Estimates, from a fitted model

Columns: ML-estimated Poisson's ratio ν; ML-estimated elastic modulus E [gigapascals]; ML-estimated Debye temperature [K]; ML-estimated compression modulus [GPa]; ML-estimated thermal conductivity κ [W/(m K)]
CaSc2 0.27 48 300 38.1 27
Ir3Pd5 0.31 270 340 245 80
Sb5V3 0.28 110 260 89 4.0
GdN2 0.27 200 410 151 8
Tl2S3 (Fdd2) 0.32 26 140 23.4 0.72
Ag0.9Cu0.1 0.36 90 230 108 340
Cu3AlGe2 0.31 120 320 105 39
Fe2GeO 0.30 130 340 119 7.3
Rb0.9K0.1Br 0.29 17 140 14.2 1.6
Ni3Sc 0.31 180 410 150 27